Predictions of a model fitted to DFT (not simulated directly).

Calculations on Ca/Zr site exchange in orthorhombic CaZrN2 in Pmmn (charge: 0) with ML-DFT (r2SCAN) yield an energy required to interchange two atoms on nearby lattice sites of 1.27 eV.